Estimates from a network trained on simulations for possibly hypothetical materials

Formula; Theory; Remark; Result
interface of PbZr0.75Ti0.25O3 with SrZrO3, pseudomorphic on Ca0.5Pb0.5Hf0.25Sn0.75O3(001); an ML model of a dielectric-dependent hybrid + SOC; this method failed a lab check; valence-band edge of PbZr0.75Ti0.25O3 above that of SrZrO3 1.35 eV
interface of β-Al0.75In0.5Ga0.75O3 with β-Al0.25Ga1.75O3, pseudomorphic on β-AlIn0.25Ga0.75O3(010); an ML model of a dielectric-dependent hybrid + SOC; this method failed a lab check; valence-band edge of β-Al0.75In0.5Ga0.75O3 above that of β-Al0.25Ga1.75O3 0.04 eV
β-In0.5Ga1.5O3/β-Al0.5In0.5GaO3 on β-AlGaO3(−201); an ML model of a dielectric-dependent hybrid + SOC; this method failed a lab check; valence-band edge of β-In0.5Ga1.5O3 above that of β-Al0.5In0.5GaO3 -0.09 eV
interface of Ba0.5Sr0.5HfO3 with SrZrO3, pseudomorphic on Ba0.5Sr0.5Hf0.25Sn0.75O3(001); an ML model of a dielectric-dependent hybrid + SOC; this method failed a lab check; valence-band edge of Ba0.5Sr0.5HfO3 above that of SrZrO3 0.06 eV
interface of LaScO3 with LaAl0.5Sc0.5O3, pseudomorphic on AgNbO3(001); an ML model of a dielectric-dependent hybrid + SOC; this method failed a lab check; valence-band edge of LaScO3 above that of LaAl0.5Sc0.5O3 0.07 eV
interface of LaAl0.25In0.75O3 with SrTiO3, pseudomorphic on BaZr0.75Sn0.25O3(001); an ML model of a dielectric-dependent hybrid + SOC; this method failed a lab check; valence-band edge of LaAl0.25In0.75O3 above that of SrTiO3 -0.35 eV
interface of KNbO3 with La0.5Y0.5Ga0.5Sc0.5O3, pseudomorphic on LaAl0.25Sc0.75O3(001); an ML model of a dielectric-dependent hybrid + SOC; this method failed a lab check; valence-band edge of KNbO3 above that of La0.5Y0.5Ga0.5Sc0.5O3 0.24 eV
interface of PbZr0.75Sn0.25O3 with BiScO3, pseudomorphic on Ba0.5Pb0.5Sn0.5Ti0.5O3(001); an ML model of a dielectric-dependent hybrid + SOC; this method failed a lab check; valence-band edge of PbZr0.75Sn0.25O3 above that of BiScO3 -0.03 eV
interface of SrZr0.75Sn0.25O3 with K0.5Ag0.5TaO3, pseudomorphic on BaTiO3(001); an ML model of a dielectric-dependent hybrid + SOC; this method failed a lab check; valence-band edge of SrZr0.75Sn0.25O3 above that of K0.5Ag0.5TaO3 -0.69 eV
interface of SrZr0.25Ti0.75O3 with NaTa0.5Sb0.5O3, pseudomorphic on LaGa0.25Sc0.75O3(001); an ML model of a dielectric-dependent hybrid + SOC; this method failed a lab check; valence-band edge of SrZr0.25Ti0.75O3 above that of NaTa0.5Sb0.5O3 0.56 eV
β-Al0.5In0.25Ga1.25O3/β-Al0.75In0.25GaO3 on β-Al0.5In0.25Sc1.25O3(−201); an ML model of a dielectric-dependent hybrid + SOC; this method failed a lab check; valence-band edge of β-Al0.5In0.25Ga1.25O3 above that of β-Al0.75In0.25GaO3 0.11 eV
BaZrO3/YIn0.5Lu0.5O3 on PrScO3(001); an ML model of a dielectric-dependent hybrid + SOC; this method failed a lab check; valence-band edge of BaZrO3 above that of YIn0.5Lu0.5O3 -0.73 eV
interface of β-Al1.25In0.5Ga0.25O3 with β-Al0.75In0.25GaO3, pseudomorphic on β-In0.5Ga1.5O3(010); an ML model of a dielectric-dependent hybrid + SOC; this method failed a lab check; valence-band edge of β-Al1.25In0.5Ga0.25O3 above that of β-Al0.75In0.25GaO3 -0.19 eV
interface of NaTaO3 with Sr0.5Pb0.5TiO3, pseudomorphic on CaHfO3(001); an ML model of a dielectric-dependent hybrid + SOC; this method failed a lab check; valence-band edge of NaTaO3 above that of Sr0.5Pb0.5TiO3 -1.13 eV
AgTaO3/Sr0.5Pb0.5Hf0.25Ti0.75O3 on KNbO3(001); an ML model of a dielectric-dependent hybrid + SOC; this method failed a lab check; valence-band edge of AgTaO3 above that of Sr0.5Pb0.5Hf0.25Ti0.75O3 -0.35 eV
interface of PbHfO3 with Ba0.5Pb0.5Zr0.75Ge0.25O3, pseudomorphic on AgTaO3(001); an ML model of a dielectric-dependent hybrid + SOC; this method failed a lab check; valence-band edge of PbHfO3 above that of Ba0.5Pb0.5Zr0.75Ge0.25O3 0.23 eV